Surrogate-model predictions

When P4/mmm FePt(001) on P63/mmc Lu(0001) is calculated with surrogate r2SCAN+rVV10, the interfacial work of separation is 4.36 J/m^2.

We ran surrogate r2SCAN+rVV10 on the Pt(111)/Li2AgSb(110) interface (remark: this method failed a lab check: work of separation) and found that its interfacial work of separation is 2.73 J/m^2.

When the Ti2AlN(0001)/tetragonal GeO2(101) interface is calculated with surrogate r2SCAN+rVV10 (remark: this method failed a lab check: work of separation), the interfacial work of separation is 5.6 J/m^2.

We ran surrogate r2SCAN+rVV10 on the interface between Pb(111) and SrSnO3(001) (orthorhombic perovskite type) (remark: this method failed a lab check: a work of adhesion's change between two substrates) and found that its interfacial work of separation is 0.91 J/m^2.

We ran surrogate r2SCAN+rVV10 on the Ag(110)/ScSb(100) interface and found that its interfacial work of separation is 1.34 J/m^2.

We ran surrogate r2SCAN+rVV10 on the NdScO3(001)/Cu2S(101) interface and found that its interfacial work of separation is 0.98 J/m^2.

When R-3m PdCoO2(01-12) on P4/nmm LaCuOSe(102) is calculated with surrogate r2SCAN+rVV10 (remark: this method failed a lab check: work of separation), the interfacial work of separation is 1.14 J/m^2.

We ran surrogate r2SCAN+rVV10 on the FeAl3Si2(001)/Mo(110) interface and found that its interfacial work of separation is 4.32 J/m^2.

When the RhTe(10-10)/SnO2(100) interface is calculated with surrogate r2SCAN+rVV10 (remark: this method failed a lab check: work of separation), the interfacial work of separation is 0.41 J/m^2.

When I4/mmm MoSi2(001) on R32 Ni3S2(01-12) is calculated with surrogate r2SCAN+rVV10, the interfacial work of separation is 3.21 J/m^2.

When the BaSiF6(11-20)/Th2N2Te(101) interface is calculated with surrogate r2SCAN+rVV10, the interfacial work of separation is 0.63 J/m^2.

We ran surrogate r2SCAN+rVV10 on the TbHg(110)/W2C(010) interface and found that its interfacial work of separation is 3.59 J/m^2.

We ran surrogate r2SCAN+rVV10 on the Ca3Ti2O7(100)/Ag2ZnSnS4(001) interface and found that its interfacial work of separation is 0.87 J/m^2.

We ran surrogate r2SCAN+rVV10 on P6/mmm TiB2(0001) on Fm-3m LaMg3(100) and found that its interfacial work of separation is 3.33 J/m^2.

We ran surrogate r2SCAN+rVV10 on the CuS2(100)/YSe(100) interface and found that its interfacial work of separation is 2.02 J/m^2.

When P4/mmm CuAu(110) on I41/a ZrGeO4(112) is calculated with surrogate r2SCAN+rVV10 (remark: this method failed a lab check: work of separation), the interfacial work of separation is 1.31 J/m^2.